{"compound": "Pt2TiSi", "space_group": "Pnma", "system": "(021) surface", "method": "an ML model of the study of adsorption in HSE06 (starting from r²SCAN's structures)", "S adsorption energy (HSE06) [eV]": -2.11}
{"compound": "TiGe", "space_group": "P2₁3, cubic", "system": "(201) facet", "method": "ML-r2SCAN", "work function φ [eV]": 4.27}
{"compound": "CaI₂(0001) (P-3m1)/HfSe₂(0001) (P-3m1)", "method": "ML-r²SCAN+rVV10 with HSE06 band edges", "valence band discontinuity ΔEv (positive if higher in CaI₂) [eV]": -1.02}
{"compound": "Ti2C", "space_group": "Pn-3m", "system": "(221) surface", "method": "ML-r2SCAN", "E_surf [J/m²]": 2.48}
{"compound": "Pt₂B(0001) (P6₃/mmc)/NaNdTe₂(0001) (R-3m) contact", "method": "ML-r²SCAN+rVV10 with HSE06 band edges", "remark": "this method failed a lab check; 4f levels left out", "Schottky barrier height for electrons [eV]": 0.89}
{"compound": "PbHf₀.₅Sn₀.₅O₃/PbSnO₃ heterojunction on a (001) SrTiO₃ substrate", "method": "an ML model of a dielectric-dependent hybrid + SOC", "remark": "this method failed a lab check", "conduction band discontinuity ΔEc (positive if higher in PbSnO₃) [eV]": -0.22}
{"compound": "melt-quenched amorphous As-Te-P-Se (21 at.% Te, 15 at.% P and 11 at.% Se, balance As)", "method": "ML-r²SCAN+rVV10", "remark": "a learned potential made the glass", "ρ [g cm⁻³]": 4.76}
{"compound": "melt-quenched amorphous hafnium silicon aluminum titanium oxide (Hf₀.₄₈Si₀.₂₃Al₀.₂Ti₀.₀₉O₁.₉)", "method": "ML-r²SCAN+rVV10", "remark": "a learned potential made the glass", "Young's modulus of elasticity [GPa]": 121}
{"compound": "Mn₂RuIr₉", "space_group": "P4/mmm, tetragonal", "system": "(211) facet", "method": "ML-r2SCAN", "work function φ [eV]": 5.02}
{"compound": "SnV₂O₇", "space_group": "Pa-3, cubic", "system": "single V ↔ Sn site swap, charge: 0", "method": "ML-r2SCAN", "energy required to interchange two atoms on nearby lattice sites [eV]": 2.17}
{"compound": "single-layer MoS₂/NiSi₂(110) interface", "method": "ML-r²SCAN+rVV10", "unrelaxed work of separation W_sep [J/m²]": 0.37}
{"compound": "Zr₅In₃C", "space_group": "P6₃/mcm, hexagonal", "method": "ML-r2SCAN", "intrinsic resistivity at 300 K [μΩ cm]": 125}
{"compound": "amorphous SiO2/HfO2 with an oxide layer of 50% Cs and 50% Ho", "method": "ML-r2SCAN", "remark": "a learned potential made the glass; this method failed a lab check; the HfO2 is largely crystalline", "change in threshold voltage [V]": -1.131}
{"compound": "BaS(100) (Fm-3m)/Cu₃PSe₄(010) (Pmn2₁), coincidence cell 2", "method": "ML-r²SCAN+rVV10 with HSE06 band edges", "valence band discontinuity ΔEv (positive if higher in BaS) [eV]": -0.63}
{"compound": "In₀.₃₁₂₅Ga₀.₆₈₇₅As/In₀.₃₁₂₅Al₀.₆₈₇₅As₀.₃₇₅P₀.₆₂₅ heterojunction on a (001) GaAs substrate", "method": "ML-HSE06 + SOC", "remark": "this method failed a lab check", "valence band discontinuity ΔEv (positive if higher in In₀.₃₁₂₅Ga₀.₆₈₇₅As) [eV]": 0.74}
{"compound": "Pt5Ga", "space_group": "Cmmm", "method": "ML-r2SCAN", "free-carrier plasma frequency [eV]": 4.55}